Values estimated by a neural network for real and hypothetical materials

ML-r²SCAN+rVV10 run on dysprosium fluorosulfide [Pmmn, No. 59], for T = 300 K finished: C_V/V = 1.92 MJ/(m³ K)